{"formula": "Sr2Ga2O5", "sg": "Ima2", "xc": "ML-r²SCAN", "polaronic electron mass [m_0]": 0.47}
{"formula": "YbNbO₄", "sg": "P2/c", "xc": "ML-r²SCAN", "polaronic electron mass [m_0]": 7.3}
{"formula": "GdBi₇O₁₂", "sg": "P2₁2₁2₁", "xc": "ML-r²SCAN", "polaronic electron mass [m_0]": 1.12}
{"formula": "Mg₂SnGeN₄", "sg": "I4̄2m", "xc": "ML-r²SCAN", "polaronic electron mass [m_0]": 0.216}
{"formula": "Ba₃Al₃N₅", "sg": "P1̄", "xc": "ML-r²SCAN", "polaronic electron mass [m_0]": 1.56}
{"formula": "Mg6Br3N2Cl3", "sg": "P1", "xc": "ML-r²SCAN", "polaronic electron mass [m_0]": 0.49}
{"formula": "GdYGa₂O₆", "sg": "Pmc2₁", "xc": "ML-r²SCAN", "polaronic electron mass [m_0]": 0.62}
{"formula": "K₂Mn₄O₉", "sg": "P6₃/m", "xc": "ML-r²SCAN", "polaronic electron mass [m_0]": 6.5}
{"formula": "CuIn3P2S2", "sg": "P-4m2", "xc": "ML-r²SCAN+rVV10 and r²SCAN", "polaronic electron mass [m_0]": 0.073}
{"formula": "BaZn₂P₂", "sg": "P3̄m1", "xc": "ML-r²SCAN", "polaronic electron mass [m_0]": 0.352}
{"formula": "Cs₂AsO₃F", "sg": "Pnma", "xc": "ML-r²SCAN", "polaronic electron mass [m_0]": 1.35}
{"formula": "SnSe", "sg": "R3m", "xc": "ML-r²SCAN+rVV10 and r²SCAN", "polaronic electron mass [m_0]": 0.155}
{"formula": "Ga₃₂As₈P₂₃N", "sg": "I4̄2m", "xc": "ML-r²SCAN", "polaronic electron mass [m_0]": 0.237}
{"formula": "KCdAsO₄", "sg": "Pnma", "xc": "ML-r²SCAN", "polaronic electron mass [m_0]": 0.64}
{"formula": "Sr3Ga3Ge2SbO14", "sg": "P321", "xc": "ML-r²SCAN", "polaronic electron mass [m_0]": 0.66}
{"formula": "Ca₂NF", "sg": "R3̄m", "xc": "ML-r²SCAN", "polaronic electron mass [m_0]": 0.64}
{"formula": "MgP₂", "sg": "Pna2₁", "xc": "ML-r²SCAN", "polaronic electron mass [m_0]": 0.76}
{"formula": "NaInAs₂O₇", "sg": "C2", "xc": "ML-r²SCAN", "polaronic electron mass [m_0]": 0.62}
{"formula": "Ba₂Sb₂O₇", "sg": "C2/m", "xc": "ML-r²SCAN", "polaronic electron mass [m_0]": 0.82}
{"formula": "ZrGaAg₄Au₃S₁₀", "sg": "Cc", "xc": "ML-r²SCAN", "polaronic electron mass [m_0]": 0.82}
{"formula": "Cu₂Al₂Te₃S", "sg": "C2", "xc": "ML-r²SCAN+rVV10 and r²SCAN", "polaronic electron mass [m_0]": 0.251}
{"formula": "Sr₄CaGa₂O₈", "sg": "I4/mmm", "xc": "ML-r²SCAN", "polaronic electron mass [m_0]": 0.71}
{"formula": "Ca₂OS", "sg": "R3̄", "xc": "ML-r²SCAN+rVV10 and r²SCAN", "polaronic electron mass [m_0]": 1.05}
{"formula": "Sr3Al2ZrO8", "sg": "P-3m1", "xc": "ML-r²SCAN", "polaronic electron mass [m_0]": 2.36}